Estimates for ideal, clean interfaces

Calculations on F4̄3m boron nitride (110) with a Fm3̄m sodium telluride (110) overlayer with estimated r2SCAN+rVV10 yield a work of interfacial separation of 0.52 J/m².

With estimated r2SCAN+rVV10, we obtain for Im3̄m tungsten(111) with a Pnma trinickel boride (010) overlayer a work of interfacial separation of 5.47 J/m².

With estimated r2SCAN+rVV10, we obtain for P6₃/mmc zirconium(101̄1) with a Pm3̄m Ti₃InN(100) overlayer a work of interfacial separation of 3.75 J/m².

Calculations on P63/mmc Co(0001) on Pnma GeS(100) with estimated r2SCAN+rVV10 (remark: this method failed a lab check: work of separation) yield a work of interfacial separation of 1.53 J/m².

With estimated r2SCAN+rVV10, we obtain for Fm3̄m lead fluoride (110) with a Fm3̄m Co₂FeAl(110) overlayer (remark: this method failed a lab check: work of separation) a work of interfacial separation of 1.09 J/m².

Calculations on La(111) on WO2(111) (tugarinovite structure) with estimated r2SCAN+rVV10 (remark: this method has passed no lab check, and failed one on pairs that react) yield a work of separation (WoS) of 2.19 J/m².

With estimated r2SCAN+rVV10, we obtain for R3̄m Bi₂Te₂Se(0001) with a P6̄2m CaAgAs(101̄0) overlayer a work of interfacial separation of 0.7 J/m².

With estimated r2SCAN+rVV10, we obtain for I4̄2d copper aluminum ditelluride (001) with a Pm3̄m cesium chloride (100) overlayer a work of interfacial separation of 0.94 J/m².

With estimated r2SCAN+rVV10, we obtain for P-3m1 Ta2C(10-10) on I4/mcm Mo5Si3(100) a work of interfacial separation of 5.57 J/m².

Calculations on P-3m1 PtSe2(0001) on P63/mmc MoTe2(0001) with estimated r2SCAN+rVV10 (remark: this method failed a lab check: work of separation) yield a work of interfacial separation of 0.38 J/m².

With estimated r2SCAN+rVV10, we obtain for Pnnm osmium diantimonide (101) with a P4₂/mnm tin dioxide (100) overlayer a work of interfacial separation of 1.35 J/m².

Calculations on Cmcm BaPdS₂(110) with a P3̄m1 discandium carbide (0001) overlayer with estimated r2SCAN+rVV10 (remark: this method failed a lab check: work of separation) yield a work of interfacial separation of 3.19 J/m².

With estimated r2SCAN+rVV10, we obtain for AgMg(110) on HfN(110) (rock salt structure) (remark: this method has passed no lab check, and failed one on pairs that react) a work of separation (WoS) of 2.59 J/m².

Calculations on Pnma strontium metatantalate (001) with a F4̄3m copper(I) bromide (110) overlayer with estimated r2SCAN+rVV10 yield a work of interfacial separation of 0.32 J/m².

Calculations on Fm3̄m cadmium fluoride (111) with a Pm3̄m PrMg(110) overlayer with estimated r2SCAN+rVV10 (remark: this method failed a lab check: work of separation) yield a work of interfacial separation of 2.31 J/m².

With estimated r2SCAN+rVV10, we obtain for Fddd scandium(III) sulfide (001) with a Fm3̄m nickel disilicide (110) overlayer (remark: this method failed a lab check: work of separation) a work of interfacial separation of 0.86 J/m².

Calculations on P4/nmm bismuth oxychloride (001) with a Fm3̄m calcium(111) overlayer with estimated r2SCAN+rVV10 (remark: this method failed a lab check: work of separation) yield a work of interfacial separation of 0.78 J/m².

Calculations on tungsten carbide-type molybdenum monocarbide (101̄1) covered by Cu₃Au(111) with estimated r2SCAN+rVV10 (remark: this method has passed no lab check, and failed one on pairs that react) yield a work of separation (WoS) of 3 J/m².

With estimated r2SCAN+rVV10, we obtain for P6₃/mmc titanium(101̄0) with a P6₄22 tantalum disilicide (101̄1) overlayer a work of interfacial separation of 4.65 J/m².

With estimated r2SCAN+rVV10, we obtain for Fm-3m SrO(100) on Pm-3m KMgF3(100) a work of interfacial separation of 0.6 J/m².

With estimated r2SCAN+rVV10, we obtain for I4/mmm terbium oxytelluride (101) with an I4/mmm Mn₂Au(001) overlayer (remark: this method failed a lab check: work of separation) a work of interfacial separation of 1.66 J/m².

With estimated r2SCAN+rVV10, we obtain for P6₃/mcm pentatitanium trisilicide (101̄1) with a Cmcm scandium digermanide (021) overlayer a work of interfacial separation of 2.93 J/m².

With estimated r2SCAN+rVV10, we obtain for I4₁/amd NbBO₄(110) with a P6₃/mmc Ta₂AlC(0001) overlayer (remark: this method failed a lab check: work of separation) a work of interfacial separation of 3.23 J/m².

Calculations on anti-anatase-type dimolybdenum nitride (100) covered by CuPd(110) with estimated r2SCAN+rVV10 (remark: this method has passed no lab check, and failed one on pairs that react) yield a work of separation (WoS) of 3.27 J/m².